A fitted model's guesses for known or invented materials (not simulated directly)

orthorhombic La₄GeMgAs [No. 63] was studied in ML-r²SCAN+rVV10, where its estimated Eg (with SOC) equals 0.00 eV. trigonal PdInBi₂ [No. 164] was studied in ML-r2SCAN meta-GGA, where its largest principal value of ωp equals 6.32 eV.